A fitted model's guesses for possibly hypothetical materials

crystal & symmetry & system & theory & remark & result \\
\hline
NH4Fe(HAsO3)2 & No. 186 & - & ML-HSE06 & - & high-frequency dielectric constant 3.21 \\
Na3Ce2YS6 & No. 12 & Ca substitutional on Y (Ca_Y) & an ML model of the study of a defect (r2SCAN+rVV10, against HSE06's band edges) & further charges may be stable & defect formation energy for a midgap Fermi level, minimized over the allowed atomic chemical potentials -0.03 eV \\
(10-2)-oriented Mn3VFe22P4O48 surface & No. 4 & from the bulk band edges & ML-r2SCAN+U & - & valence band maximum below the vacuum level 6.10 eV \\
I-4 Ni3P(101) on P63mc MgTe(10-10) & - & - & ML-r2SCAN+rVV10 & this method failed a lab check & separation work 1.37 J/m^2 \\
Sc9Ti3N13 & No. 146 & - & ML-r2SCAN & - & formation enthalpy -1.99 eV atom⁻¹ \\
amorphous Si–La–Al–O (23.6 at.% Si, 6.3 at.% La, 5.3 at.% Al and 64.7 at.% O) & - & - & ML-r2SCAN+rVV10 & a learned potential made the glass & elastic modulus (E) 71 GPa \\
Ag2YBiS4 & R-3m & - & ML-r2SCAN & - & hole mass 0.45 m0 \\
(11-20)-oriented ordered P2Te1.5S1.5 surface & No. 160 & - & ML-r2SCAN+D4 & - & surface formation energy 0.25 J/m^2 \\
P4/nmm PrSF(001) with a Fm-3m Ni(100) overlayer & - & - & ML-r2SCAN+rVV10 with HSE06 band edges & this method failed a lab check; 4f levels left out & n-type Schottky barrier -0.17 eV \\
amorphous Al–O–N (46 at.% Al, 23.7 at.% O and 30.2 at.% N) & - & - & ML-r2SCAN+rVV10 & a learned potential made the glass & elastic modulus (E) 206 GPa \\
Ba(H2Se)(SeH)2 & No. 26 & - & ML-r2SCAN+rVV10 & - & hole mass 2.04 m0 \\
Mg3Al10S18 & No. 58 & - & ML-r2SCAN & - & conduction-band effective mass 0.55 m0 \\